Rough figures, taken from calculations and perturbed at random

Crystal; Symmetry; Case; Functional; Remark; -1/-3 charge-state transition energy above the VBM [eV]
monoclinic HfO2; P21/c; Sr on Hf's site next to interstitial Cu; approximate HSE06; the host may rearrange around Sr_Hf–Cu_i(-3); 4.93